Estimates, from a fitted model

For each compound: ML-estimated bulk modulus K [GPa]; ML-estimated thermal conductivity [W/(m K)]; ML-estimated highest phonon frequency [cm⁻¹]; ML-estimated characteristic Debye temperature [kelvin]
TiGeTe: 43, 13, 280, 285
CsIn₃Bi₂Te₂Se₆: 24, 0.37, 220, 155
SrCa5Eu3S9: 58, 2.8, 280, 326
Cs₂KRhBr₆: 15, 0.49, 230, 129
Hf2GaN: 190, 25, 540, 387
AlP3Pd3S12: 19, 3.4, 690, 217
TlRu(SiO3)2: 67, 3.3, 1100, 364
Al₀.₇₉₂Ga₀.₀₀₈Co₆.₃₂W₀.₈₈: 210, 20, 310, 454
ZnAs₃H₁₀NO₁₂: 29, 1.1, 2700, 318
Ca₂Cu₂NiSe₂O₂: 69, 2.0, 530, 254
NaAlGe₃O₈: 78, 2.7, 1000, 449
Mn₃N: 150, 12, 570, 484
TlHO: 16, 1.7, 2200, 137
NaBGe3O8: 80, 2.6, 1200, 476
MnBr₃: 16, 1.2, 240, 151
Mg₃Bi₀.₄₉₇₅As₀.₁₄₉₂Te₀.₀₁Sb₁.₃₄₃₂: 43, 1.2, 260, 211
BaY₀.₃Sm₀.₇Mn₂O₅ (space group P4/nmm, tetragonal): 120, 2.4, 640, 402
Cd₀.₈₅Co₀.₁₅O: 140, 3.9, 470, 328
Mg₂O (space group P6₃/mmc, hexagonal): 80, 56, 440, 620
Nb0.48Mo0.52: 220, 140, 260, 367
P2S3: 14, 2.9, 560, 226
Ca4Si2S7(SH)2 (space group Cmc21): 39, 1.7, 1400, 320
Cr5N3: 270, 13, 640, 679
VOs₂: 320, 23, 250, 387
Mn3In2(GeO4)3: 150, 4.3, 790, 474
Hf3La4Te12: 48, 0.78, 180, 189
NiH₂SeO₅: 54, 3.1, 2300, 403
NbC₀.₈₈₂N₀.₀₉₈: 290, 33, 690, 701
MnIr2: 240, 40, 230, 371
YB₃C₂: 140, 44, 1500, 736
PbAsS₂I: 28, 0.56, 360, 165
Lu₂Pt₂O₇: 220, 6.1, 690, 375